Predictions of a model fitted to DFT for known or invented materials:

amorphous Si50Sr43La7 oxide
functional: ML-r2SCAN meta-GGA
remark: a learned potential made the glass
formation energy per atom (ΔE$_{f}$): -3.19 eV per atom

amorphous Ge$_{0.1}$As$_{0.25}$S$_{0.65}$
functional: ML-r2SCAN+D3
remark: a learned potential made the glass
formation energy per atom (ΔE$_{f}$): -0.13 eV per atom

amorphous Si$_{0.93}$Y$_{0.07}$O$_{1.96}$
functional: ML-r2SCAN meta-GGA
remark: a learned potential made the glass
formation energy per atom (ΔE$_{f}$): -2.97 eV per atom

amorphous silicon aluminum strontium oxynitride (Al/(Si+Al+Sr) = 0.38, Sr/(Si+Al+Sr) = 0.06, N/(N+O) = 0.12)
functional: ML-r2SCAN meta-GGA
remark: a learned potential made the glass
formation energy per atom (ΔE$_{f}$): -2.76 eV per atom

amorphous As58Y37Al5 oxide
functional: ML-r2SCAN meta-GGA
remark: a learned potential made the glass
formation energy per atom (ΔE$_{f}$): -2.64 eV per atom

amorphous La71Al18Si7Ti4 oxide
functional: ML-r2SCAN meta-GGA
remark: a learned potential made the glass
formation energy per atom (ΔE$_{f}$): -3.46 eV per atom

amorphous Si43Re28La22Sr7 oxide
functional: ML-r2SCAN meta-GGA
remark: a learned potential made the glass
formation energy per atom (ΔE$_{f}$): -2.83 eV per atom

amorphous Ge$_{0.23}$Si$_{0.07}$Te$_{0.26}$Se$_{0.44}$
functional: ML-r2SCAN+D3
remark: a learned potential made the glass
formation energy per atom (ΔE$_{f}$): -0.12 eV per atom